| Compound | Functional | Rigid work of separation [J m⁻²] |
|---|---|---|
| monolayer GaTe on TiC(100) | ML-r²SCAN+rVV10 | 0.36 |
| single-layer GeS/ZrSiS | ML-r²SCAN+rVV10 | 0.32 |
| single-layer h-BN/Ni (111) | ML-r²SCAN+rVV10 | 0.79 |
| single-layer WS2/Ag (100) | ML-r²SCAN+rVV10 | 0.68 |
| single-layer MoSSe (Se side down)/IrO2 (110) | ML-r²SCAN+rVV10 | 0.49 |
| monolayer WSSe (S side down) on Ti2CCl2 | ML-r²SCAN+rVV10 | 0.29 |
| monolayer BiOBr on graphite | ML-r²SCAN+rVV10 | 0.26 |
| single-layer ZrSe3/Ti3C2Cl2 | ML-r²SCAN+rVV10 | 0.29 |
| single-layer Bi2Se3/IrTe2 | ML-r²SCAN+rVV10 | 0.29 |
| monolayer BiOBr on Ta2Se | ML-r²SCAN+rVV10 | 0.27 |
| single-layer Sb2Te3/Zn (0001) | ML-r²SCAN+rVV10 | 0.49 |
| single-layer ZrNCl/Cd (0001) | ML-r²SCAN+rVV10 | 0.36 |
| single-layer HfS2/PtTe2 | ML-r²SCAN+rVV10 | 0.27 |
| single-layer MoSSe (S side down)/Ru (11-20) | ML-r²SCAN+rVV10 | 2.34 |
| single-layer SnSe2/ZrSiTe | ML-r²SCAN+rVV10 | 0.26 |
| single-layer HfS2/Mo (110) | ML-r²SCAN+rVV10 | 2.07 |
| monolayer PtTe2 on RhTe2 | ML-r²SCAN+rVV10 | 0.53 |
| single-layer MoTe2/ZrSiS | ML-r²SCAN+rVV10 | 0.32 |
| single-layer arsenene/VTe2 | ML-r²SCAN+rVV10 | 0.26 |
| single-layer GeS/NbC (100) | ML-r²SCAN+rVV10 | 0.83 |
| single-layer MoTe2/WSi2 (110) | ML-r²SCAN+rVV10 | 0.99 |
| single-layer antimonene/Co (0001) | ML-r²SCAN+rVV10 | 1.45 |
| single-layer HfS2/Hf (0001) | ML-r²SCAN+rVV10 | 2.71 |
| single-layer SnSe/Pd (100) | ML-r²SCAN+rVV10 | 2.52 |
| single-layer GeS/Al (110) | ML-r²SCAN+rVV10 | 1.12 |
| single-layer PtTe2/RuAl (110) | ML-r²SCAN+rVV10 | 1.86 |
| single-layer MoTe2/NbC (100) | ML-r²SCAN+rVV10 | 0.74 |
| single-layer WSe2/Ag (100) | ML-r²SCAN+rVV10 | 0.68 |
| single-layer HfSe2/Mo (111) | ML-r²SCAN+rVV10 | 1.67 |
| single-layer PbI2/Pt (110) | ML-r²SCAN+rVV10 | 1.36 |
| monolayer MoTe2 on Ti(10-11) | ML-r²SCAN+rVV10 | 1.78 |
| single-layer PdSe2/Cu (100) | ML-r²SCAN+rVV10 | 2.01 |